At the ML-r²SCAN level, Sr5Ag [C2/m] shows an electrical resistivity times electron mean free path (ρ·λ) for transport along the best axis of 24.9 ×10⁻¹⁶ Ω m².
At the ML-r2SCAN+rVV10 level, La8NSe4S3 [R-3m] shows an electrical resistivity times electron mean free path (ρ·λ) for transport along the best axis of 27.6 ×10⁻¹⁶ Ω m².
According to ML-r²SCAN, Y2ScGaCu3 [P2/m] has an electrical resistivity times electron mean free path (ρ·λ) for transport along the best axis of 16.2 ×10⁻¹⁶ Ω m².
According to ML-r²SCAN, Sc12VAs2C6O3 [P-1] has an electrical resistivity times electron mean free path (ρ·λ) for transport along the best axis of 35.6 ×10⁻¹⁶ Ω m².
According to ML-r²SCAN, Zr2Au5Ge3 [Cmc21] has an electrical resistivity times electron mean free path (ρ·λ) for transport along the best axis of 21.5 ×10⁻¹⁶ Ω m².
At the ML-r²SCAN level, Mg3Os2P2 [Cmcm] shows an electrical resistivity times electron mean free path (ρ·λ) for transport along the best axis of 16.2 ×10⁻¹⁶ Ω m².
According to ML-r²SCAN, Hf3Ga [Imm2] has an electrical resistivity times electron mean free path (ρ·λ) for transport along the best axis of 10.3 ×10⁻¹⁶ Ω m².
At the ML-r²SCAN level, ThTiN2 [P4/mmm] shows an electrical resistivity times electron mean free path (ρ·λ) for transport along the best axis of 9.7 ×10⁻¹⁶ Ω m².
At the ML-r²SCAN level, LiLa8Sc5Al35Fe7 [Cm] shows an electrical resistivity times electron mean free path (ρ·λ) for transport along the best axis of 31.9 ×10⁻¹⁶ Ω m².
At the ML-r²SCAN level, LaAu4Ti8Si [I4/mmm] shows an electrical resistivity times electron mean free path (ρ·λ) for transport along the best axis of 16.4 ×10⁻¹⁶ Ω m².
At the ML-r²SCAN level, La2CoCuSi2 [P-4m2] shows an electrical resistivity times electron mean free path (ρ·λ) for transport along the best axis of 25.7 ×10⁻¹⁶ Ω m².
At the ML-r²SCAN level, Co12AsB5 [Immm] shows an electrical resistivity times electron mean free path (ρ·λ) for transport along the best axis of 15.5 ×10⁻¹⁶ Ω m².
At the ML-r²SCAN level, Ti3Nb2Pt [Cmmm] shows an electrical resistivity times electron mean free path (ρ·λ) for transport along the best axis of 8.2 ×10⁻¹⁶ Ω m².
According to ML-r2SCAN+rVV10, Y2Pd3Ni4 [I4/mmm] has an electrical resistivity times electron mean free path (ρ·λ) for transport along the best axis of 14.4 ×10⁻¹⁶ Ω m².
According to ML-r²SCAN, ZrFe4B4 [P42/n] has an electrical resistivity times electron mean free path (ρ·λ) for transport along the best axis of 54.5 ×10⁻¹⁶ Ω m².
At the ML-r²SCAN level, Sc2Mn5 [C2] shows an electrical resistivity times electron mean free path (ρ·λ) for transport along the best axis of 32.3 ×10⁻¹⁶ Ω m².
According to ML-r²SCAN, Bi3Ga5 [Cmcm] has an electrical resistivity times electron mean free path (ρ·λ) for transport along the best axis of 16.8 ×10⁻¹⁶ Ω m².
At the ML-r²SCAN level, Mn9Cr2Fe2Pt2Rh9 [R-3m] shows an electrical resistivity times electron mean free path (ρ·λ) for transport along the best axis of 16.5 ×10⁻¹⁶ Ω m².
According to ML-r²SCAN, Ti2TaIn [P4/mmm] has an electrical resistivity times electron mean free path (ρ·λ) for transport along the best axis of 12.0 ×10⁻¹⁶ Ω m².
At the ML-r²SCAN level, GdTiVRuRh [P4/nmm] shows an electrical resistivity times electron mean free path (ρ·λ) for transport along the best axis of 15.0 ×10⁻¹⁶ Ω m².
According to ML-r²SCAN, Zr4SnGe2As [P-6m2] has an electrical resistivity times electron mean free path (ρ·λ) for transport along the best axis of 19.9 ×10⁻¹⁶ Ω m².
At the ML-r²SCAN level, Ta2MgB6 [Pbam] shows an electrical resistivity times electron mean free path (ρ·λ) for transport along the best axis of 17.4 ×10⁻¹⁶ Ω m².
At the ML-r²SCAN level, SnGa2Al2 [R-3m] shows an electrical resistivity times electron mean free path (ρ·λ) for transport along the best axis of 7.1 ×10⁻¹⁶ Ω m².
At the ML-r²SCAN level, Ca6AuC4 [Cmcm] shows an electrical resistivity times electron mean free path (ρ·λ) for transport along the best axis of 25.1 ×10⁻¹⁶ Ω m².